# Learned estimates of DFT results for possibly hypothetical materials (not first-principles results)

ML-r²SCAN+rVV10 predicts that MgHfPt2Sb2 in P-4m2 has an elastic shear modulus of 58 GPa. an ML model of a learned potential gives amorphous SiTeSe (atomic ratio Si:Te:Se = 5:68:27) a specific mass of 5.21 g/cm^3. ML-r2SCAN gives Au<sub>6</sub>CrHg<sub>2</sub>Pd<sub>8</sub>Zr<sub>3</sub> in P6<sub>3</sub>/mcm, No. 193 a Drude plasma energy ħΩ_p of 3.06 eV. ML-r²SCAN+rVV10 gives amorphous Si<sub>18.7</sub>Na<sub>14.6</sub>Zr<sub>7.3</sub>O<sub>59.3</sub> (remark: a learned potential made the glass) an elastic modulus (E) of 61 GPa. ML-r²SCAN, quasi-harmonic to first order gives BiEu<sub>2</sub>FeO<sub>7</sub> in Imma, No. 74 a mean linear thermal expansion coefficient at 300 K from r2SCAN of 8.5 ppm/K. an ML model of a dielectric-dependent hybrid+SOC predicts that the β-Al<sub>x</sub>In<sub>1−x</sub>GaO<sub>3</sub> (x = 0.75)–β-AlGaO<sub>3</sub> heterointerface on β-Al<sub>0.75</sub>Ga<sub>1.25</sub>O<sub>3</sub>(010) (remark: this method failed a lab check) has a conduction band offset E<sub>c</sub>(second layer) − E<sub>c</sub>(first layer) of 0.65 eV. ML-r²SCAN+rVV10 gives amorphous Ta<sub>19.1</sub>Lu<sub>7.8</sub>In<sub>5.5</sub>O<sub>67.6</sub> (remark: a learned potential made the glass) a formation energy per atom (E<sub>form</sub>) of -3.06 eV per atom. ML-r2SCAN gives P as a dilute alloying solute in Pd a ΔH<sub>sol</sub> (elemental solute reference) of -0.94 eV. ML-HSE06 gives a N dopant on an O site (N<sub>O</sub>) in CaO<sub>3</sub>Ti in Cmcm, No. 63 (remark: further charges may be stable) a charge-state transition level (0/-) referenced to the VBM of 1.70 eV. ML-HSE06+SOC predicts that In0.5Ga0.5As0.5Sb0.5/MgSe on InP(001) (remark: this method failed a lab check) has a conduction band offset E<sub>c</sub>(second layer) − E<sub>c</sub>(first layer) of 0.70 eV. ML-HSE06 predicts that amorphous Si<sub>28.1</sub>Ca<sub>5</sub>Mg<sub>2.9</sub>O<sub>64</sub> (remark: a learned potential made the glass) has a predicted bandgap with tail states of 5.62 eV. ML-r2SCAN predicts that Ni<sub>3</sub>Pr in R-3m, No. 166 (remark: 4f levels left out) has a predicted band gap of 0.00 eV. ML-r2SCAN predicts that Li2CeYSe4 in P2/m has an elastic shear modulus of 26.8 GPa. ML-r2SCAN predicts that C<sub>4</sub>MnTi<sub>6</sub> in Cmcm, No. 63 has an intrinsic resistivity at 300 K of 43.7 uOhm cm. ML-G0W0 with spin-orbit coupling gives AgGaO<sub>8</sub>S<sub>2</sub> in R-3, No. 148 a predicted band gap of 6.83 eV. ML-r2SCAN predicts that C<sub>3</sub>Nb<sub>4</sub>(01-12) surface in R3m, No. 160 has a specific surface energy of 2.35 J/m². ML-r²SCAN+rVV10 gives C<sub>10</sub>H<sub>8</sub>Nb<sub>2</sub>N<sub>4</sub>O<sub>14</sub>Se in C2/c, No. 15 an electron effective mass of 5.8 m_e. ML-HSE06+SOC predicts that the Hg<sub>x</sub>Zn<sub>1−x</sub>S (x = 0.5)–AlSb heterointerface on ZnSe(001) (remark: this method failed a lab check) has a valence band offset E<sub>v</sub>(first layer) − E<sub>v</sub>(second layer) of -1.66 eV. ML-r2SCAN gives Au<sub>8</sub>Ge<sub>8</sub>LaZr<sub>7</sub>(11-20) surface in P3m1, No. 156 a specific surface energy of 1.41 J/m². ML-r²SCAN+rVV10 predicts that RbU<sub>3</sub>(100) surface in Im-3m, No. 229 has a work function φ of 2.34 eV. ML-r2SCAN gives the interface between HfRh and Si(001) an interface energy of 0.14 J/m². ML-r²SCAN with hybrid band edges gives a-Si<sub>0.7</sub>Y<sub>0.3</sub>O<sub>1.85</sub>/Ge (remark: a learned potential made the glass; this method failed a lab check) a ΔE<sub>c</sub> (insulator relative to the semiconductor) of 3.78 eV. ML-HSE06 gives GdAu3O6 in C2/c a predicted band gap of 2.86 eV. ML-r²SCAN+rVV10 predicts that bilayer NiBr<sub>2</sub> (remark: this method failed a lab check) has a W<sub>sep</sub> of 0.220 J/m². ML-r²SCAN+rVV10 predicts that the trigonal SnReCl6(0001) surface in P-31c (from the bulk band edges) has an E<sub>vac</sub> − E<sub>VBM</sub> of 6.45 eV. ML-r²SCAN+rVV10 with HSE06 band edges gives I-42d CuGaTe<sub>2</sub>(103) covered by Fd-3m LaPt<sub>2</sub>(100) (remark: this method failed a lab check) an n-SBH of 0.68 eV. ML-r²SCAN with HSE06 band edges predicts that the interface between PtAl<sub>2</sub> and In<sub>2</sub>AsP(110) (remark: this method failed a lab check) has an n-SBH of -0.08 eV. ML-r²SCAN+U gives Li<sub>3</sub>Mn<sub>3</sub>NiO<sub>8</sub> in P-1, No. 2 a predicted band gap of 0.96 eV. ML-RPBE predicts that Ag<sub>3</sub>Cu<sub>2</sub>Dy<sub>3</sub>In<sub>5</sub>Zr<sub>4</sub>(01-14) surface in P3m1, No. 156 has a ΔE_H (RPBE) of -0.87 eV. ML-r2SCAN predicts that Zr3HfPt4PbBi3 in P-43m has an enthalpy of formation of -0.88 eV per atom. ML-r²SCAN+rVV10 gives Bi<sub>2</sub>ClIO<sub>2</sub>(010) surface in Pmma, No. 51 an E<sub>vac</sub> − E<sub>VBM</sub> of 6.85 eV. ML-r²SCAN+rVV10 gives Mo<sub>2</sub>S<sub>5</sub> in P1, No. 1 (temperature: 300) an isotopically pure average lattice thermal conductivity at 300 K (r2SCAN, BTE) of 24.2 W/mK.